Estimated by a model fitted to DFT

cubic yttrium sesquioxide, H_i-H_i complex by estimated HSE06 => association energy (neutral pair from neutral constituents, energy released on pairing) 4.28 eV
elemental silicon, Cr_i-Ag_Si complex by ML-HSE06 => association energy (Ag_Si⁰ + Cr_i⁺ -> (Ag_Si–Cr_i)⁺, energy released on pairing) 1.03 eV
3C-SiC (space group F-43m), Ge on Si's site next to interstitial Fe by estimated HSE06 (remark: shallow levels aren't counted) => (2+/+) charge transition level below the CBM 1.82 eV
o-hafnium(IV) oxide (space group Pca21), v_O-Sn_Hf complex by estimated HSE06 => association energy (Sn_Hf⁻ + v_O⁰ -> (Sn_Hf–v_O)⁻, energy released on pairing) 1.68 eV
monoclinic ZrO2 (space group P21/c), B on Zr's site next to interstitial O by surrogate HSE06 => association energy (Fermi level at the host's own trapped hole's level, energy released on pairing) 0.65 eV
aluminium nitride, K_i-Y_Al complex by surrogate HSE06 (remark: shallow levels aren't counted) => (+/-) charge transition level above the VBM 5.31 eV
wurtzite GaN (space group P63mc), Si on N's site next to a vacancy of Ga by ML-predicted HSE06 (remark: shallow levels aren't counted) => (4+/3+) charge transition level above the VBM 1.04 eV
indium monophosphide, migration of the Ge interstitial, q = 0 by ML-predicted r2SCAN => migration barrier 0.8 eV